Machine-learning estimates, not calculations

HfZrO4 (space group Pc), first-neighbour pair formed by a single Na interstitial and the Zn-on-Zr substitution, an ordered alloy / ML-HSE06 / complex binding energy for total charge 0 0.83 eV
β-Ga2O3, Cr interstitial directly beside As at a site normally held by O / surrogate HSE06 / binding energy of the complex formed via As_O(+3) + Cr_i(+3) → As_O–Cr_i(+6) -1.67 eV
monoclinic HfO2 (space group P21/c), C at a Hf site beside Br replacing an O atom / ML-HSE06 (remark: shallow levels aren't counted) / transition level above valence band (+1/-1) 4 eV
diamond (C), nearest-neighbor pair of a Be_i interstitial and B in place of one C atom / ML-estimated HSE06 / neutral binding energy 4.84 eV